# Approximate values from a learned model for real and hypothetical materials (not calculations)

* tetragonal intermetallic Cu5In2Al (No. 139): ML-r²SCAN bare plasma frequency ωpl 7.76 eV
* orthorhombic hafnium nickel boride Hf2Ni3B6 (No. 65): ML-r²SCAN bare plasma frequency ωpl 3.50 eV
* cubic Li3ScMnGa16Cu3 (No. 217): ML-r²SCAN bare plasma frequency ωpl 3.90 eV
* monoclinic Si3Ge2P3Rh8 (No. 6): ML-r²SCAN bare plasma frequency ωpl 3.21 eV
* tetragonal intermetallic Mn3Fe4Co (No. 139): ML-r²SCAN bare plasma frequency ωpl 3.33 eV
* trigonal nickel titanium sulfide NiTi3S6 (No. 163): ML-r²SCAN bare plasma frequency ωpl 1.94 eV
* tetragonal Y2Ni5SP2 (No. 127): ML-r²SCAN bare plasma frequency ωpl 3.10 eV
* tetragonal intermetallic V2WCo9 (No. 123): ML-r²SCAN bare plasma frequency ωpl 3.55 eV